Ti2N/SiGe(110); ML-DFT (r2SCAN); interfacial energy 1.14 J m-2
Tl on 3C-SiC(110); ML-DFT (r2SCAN); interfacial energy 2.50 J m-2
RhGe on β-Ga2O3(100); ML-DFT (r2SCAN); interfacial energy 1.83 J m-2
Ti3Cu4/GaN(000-1); ML-DFT (r2SCAN); interfacial energy -0.23 J m-2
Hf5Si3/In2AsP(110); ML-DFT (r2SCAN); interfacial energy 0.29 J m-2
NbGa3/AlP(110); ML-DFT (r2SCAN); interfacial energy 1.28 J m-2
TaPt3 on H-terminated diamond(001); ML-DFT (r2SCAN); interfacial energy 2.25 J m-2
VSi2 on InGaAs2(001); ML-DFT (r2SCAN); interfacial energy 1.62 J m-2
NbCr2/ZnS(110); ML-DFT (r2SCAN); interfacial energy 0.69 J m-2
HfW2/CdZnTe2(110); ML-DFT (r2SCAN); interfacial energy 1.09 J m-2
Au/InGaP2(001); ML-DFT (r2SCAN); interfacial energy 0.44 J m-2
ZrGe2/AlSb(110); ML-DFT (r2SCAN); interfacial energy 0.82 J m-2
Ta3B4/diamond(111); ML-DFT (r2SCAN); interfacial energy 3.63 J m-2
IrGe/GaN(0001); ML-DFT (r2SCAN); interfacial energy 1.52 J m-2
TiRu on 4H-SiC(0001); ML-DFT (r2SCAN); interfacial energy 2.34 J m-2
HfIr3/Ga2AsSb(001); ML-DFT (r2SCAN); interfacial energy 0.80 J m-2
LaGe/diamond(111); ML-DFT (r2SCAN); interfacial energy 3.05 J m-2
Zr2Ni/diamond(111); ML-DFT (r2SCAN); interfacial energy 2.38 J m-2
NbB2/Si(001), with C segregation; ML-DFT (r2SCAN); interfacial energy 1.58 J m-2
LaSi on GaAs(001); ML-DFT (r2SCAN); interfacial energy -0.82 J m-2
MgCu2/α-Ga2O3(0001); ML-DFT (r2SCAN); interfacial energy -2.52 J m-2
VRh3 on O-terminated diamond(110); ML-DFT (r2SCAN); interfacial energy -0.59 J m-2
Nb/BP(001); ML-DFT (r2SCAN); interfacial energy 0.56 J m-2
MgIr2/AlN(000-1); ML-DFT (r2SCAN); interfacial energy 1.76 J m-2